Within ML-r2SCAN meta-GGA, amorphous Si98Ta2 oxide (remark: a learned potential made the glass) is found to have a formation energy of -2.92 eV/atom.